Properties predicted by machine learning (not first-principles results)

| crystal | space group | case | functional | remark | result |
|---|---|---|---|---|---|
| monoclinic C₁₄H₈Cl₄Tl₂O₅ | C2/c | - | ML-r²SCAN+rVV10 | - | estimated band gap 3.1 eV |
| triclinic Li₂Ca₃Se₄(110) slab | P1̄ | - | ML-r2SCAN meta-GGA | - | surface energy per unit area 0.5 J m⁻² |
| LiLa2IrO6 | P21/c | La and Ir on each other's sites, charge: 0 | ML-r2SCAN meta-GGA | - | ΔE for site exchange of a nearby atom pair 3.6 eV |
| TiNH | R-3m | neutral N vacancy, N-rich | ML-r2SCAN meta-GGA | - | defect formation energy 2.3 eV |
| tetragonal LiTiPt₂ | I4/mmm | - | ML-r2SCAN meta-GGA | - | incompressibility 172 GPa |
| orthorhombic Pd₃B₂(101) slab | Pnnm | - | ML-r2SCAN meta-GGA | - | vacuum work function 4.9 eV |
| monoclinic Ni₂PdF₈(201) slab | C2/m | from the bulk band edges | ML-HSE06 hybrid DFT | - | ionization potential (IP) 10.4 eV |
| tetragonal strontium oxyorthosilicate(101) slab | I4/mcm | - | ML-r2SCAN meta-GGA | - | ionization potential (IP) 4.6 eV |
| orthorhombic NaMg₂TlF₈ | Cmmm | - | ML-HSE06 hybrid DFT | - | estimated band gap 5.3 eV |
| hexagonal Na₄SrTaBO₇ | P6₃/mmc | for T = 300 K | ML-r2SCAN meta-GGA | - | monoisotopic lattice thermal conductivity 2.0 W/mK |
| SrV₂O₆(001) contacted by Nb₃Te₄(101̄0) | - | - | ML-r²SCAN+rVV10 with HSE06 band edges | this method failed a lab check | electron Schottky barrier 0.6 eV |
| In0.3125Al0.6875As0.6875Sb0.3125/In0.1875Al0.8125As on InP(001) | - | - | ML-HSE06 with spin–orbit coupling | this method failed a lab check | CBO (second layer − the first layer) -0.1 eV |
| 6H-SiC(0001) covered by TiSe | - | - | ML-r2SCAN meta-GGA | - | specific interfacial energy 2.0 J m⁻² |
| a-Ge₂₇Te₄₂Se₃₁ | - | - | ML-r²SCAN+rVV10 | a learned potential made the glass | energy of formation from the elements 0.0 eV atom⁻¹ |
| monoclinic Cs₃Ta₃OS₂F₁₂ | Cc | - | ML-r²SCANh | - | static relative permittivity 7 |
| monoclinic Dy(NO₃)₃ | P2₁/c | - | ML-r²SCAN+rVV10 | - | effective mass of a hole (m*_h) 13 m_e |